Estimates from a network trained on simulations (not first-principles results)

According to ML-PBEsol+U, La$_3$Mg$_3$Fe$_2$Ge$_3$F$_7$ (P-1) (remark: without LO-TO splitting) has a highest zone-center phonon frequency of 419 cm-1.
At the ML-r²SCAN+rVV10 level, CaLa$_2$Te$_3$Se (P2/m) (remark: without LO-TO splitting) shows a highest zone-center phonon frequency of 196 cm-1.
At the ML-r2SCAN level, Ba3MgIrO6 (R-3c) (remark: without LO-TO splitting) shows a highest zone-center phonon frequency of 611 cm-1.
According to ML-r2SCAN, Ho$_6$IrO$_{12}$ (R-3) (remark: without LO-TO splitting) has a highest zone-center phonon frequency of 721 cm-1.
At the ML-r2SCAN level, C$_9$H$_{15}$GdO$_{12}$ (Cc) (remark: without LO-TO splitting) shows a highest zone-center phonon frequency of 3538 cm-1.
According to ML-r²SCAN+U, GdFeS$_3$ (Pnma) (remark: without LO-TO splitting) has a highest zone-center phonon frequency of 351 cm-1.
At the ML-r2SCAN level, BaPtIn$_2$ (P4$_2$/nmc) (remark: without LO-TO splitting) shows a highest zone-center phonon frequency of 148 cm-1.
At the ML-r²SCAN+U level, CsMgTiCoO$_5$ (P2$_1$) (remark: without LO-TO splitting) shows a highest zone-center phonon frequency of 806 cm-1.
At the ML-r2SCAN level, Sc3Ta5Ti2B12C2 (P-3m1) (remark: without LO-TO splitting) shows a highest zone-center phonon frequency of 878 cm-1.
At the ML-HSE06 level, Sr2TiSnSi2O10 (P21/c) (remark: without LO-TO splitting) shows a highest zone-center phonon frequency of 1023 cm-1.
According to ML-r²SCANh, Zn$_2$YSbO$_6$ (R3) (remark: without LO-TO splitting) has a highest zone-center phonon frequency of 717 cm-1.
At the ML-r2SCAN level, LiCaNp$_2$O$_8$ (C2/m) (remark: without LO-TO splitting) shows a highest zone-center phonon frequency of 785 cm-1.
At the ML-HSE06 level, LaMg2TaO6 (P21) (remark: without LO-TO splitting) shows a highest zone-center phonon frequency of 805 cm-1.
At the ML-r²SCAN+U level, Ca2Ge3O8 (C2/m) (remark: without LO-TO splitting) shows a highest zone-center phonon frequency of 733 cm-1.
At the ML-r2SCAN level, magnesium silicon arsenide (MgSiAs$_2$) (Pmc2$_1$) (remark: without LO-TO splitting) shows a highest zone-center phonon frequency of 421 cm-1.
According to ML-r2SCAN, Mg$_4$Be$_9$Si$_3$Ge$_3$N$_{16}$O (C2) (remark: without LO-TO splitting) has a highest zone-center phonon frequency of 950 cm-1.
According to ML-r²SCAN+U, Cd2SrTa2O8 (C2/c) (remark: without LO-TO splitting) has a highest zone-center phonon frequency of 834 cm-1.
According to ML-r2SCAN, platinic oxide (PtO$_2$) (Pnnm) (remark: without LO-TO splitting) has a highest zone-center phonon frequency of 711 cm-1.
At the ML-r2SCAN level, double perovskite Ba$_2$SbInO$_6$ (remark: without LO-TO splitting) shows a highest zone-center phonon frequency of 758 cm-1.
At the ML-r2SCAN level, ZnV$_2$Se$_4$ (I4$_1$/amd) (remark: without LO-TO splitting) shows a highest zone-center phonon frequency of 303 cm-1.
At the ML-r2SCAN level, BeAlSiO$_3$N (P2$_1$/m) (remark: without LO-TO splitting) shows a highest zone-center phonon frequency of 1073 cm-1.
According to ML-r²SCAN0, delafossite PrCuO$_2$ (remark: without LO-TO splitting) has a highest zone-center phonon frequency of 704 cm-1.
At the ML-r²SCAN+rVV10 level, NiTeS3 (P63) (remark: without LO-TO splitting) shows a highest zone-center phonon frequency of 381 cm-1.
According to ML-r2SCAN, BaTi(SO$_4$)$_3$ (R3c) (remark: without LO-TO splitting) has a highest zone-center phonon frequency of 1342 cm-1.
According to ML-r2SCAN, MgBeAlNbN$_4$ (Pc) (remark: without LO-TO splitting) has a highest zone-center phonon frequency of 847 cm-1.
According to ML-r²SCAN+U+rVV10, tungsten(V) oxytribromide (WOBr$_3$) (P4$_2$/mnm) (remark: without LO-TO splitting) has a highest zone-center phonon frequency of 589 cm-1.
At the ML-r²SCAN+rVV10 level, Sr$_2$MnZnPd$_2$Se$_6$ (P2/m) (remark: without LO-TO splitting) shows a highest zone-center phonon frequency of 254 cm-1.
According to ML-r2SCAN, AlSiCN (Pna2$_1$) (remark: without LO-TO splitting) has a highest zone-center phonon frequency of 905 cm-1.
According to ML-r²SCAN+rVV10, Sc3SnS6 (R-3) (remark: without LO-TO splitting) has a highest zone-center phonon frequency of 359 cm-1.
According to ML-r²SCAN+U, Ba$_8$Mn$_7$O$_{22}$ (R32) (remark: without LO-TO splitting) has a highest zone-center phonon frequency of 731 cm-1.
At the ML-r²SCAN+rVV10 level, BaMgSnTe$_3$ (P2$_1$/m) (remark: without LO-TO splitting) shows a highest zone-center phonon frequency of 276 cm-1.
According to ML-r²SCAN+rVV10, TaGaSiO$_6$ (Cccm) (remark: without LO-TO splitting) has a highest zone-center phonon frequency of 933 cm-1.